Surrogate-model predictions for materials that may not exist.

ML-r²SCAN gives cubic Hg3Tb (Pm-3m, no. 221) an elastic constant (C11) of 88 GPa.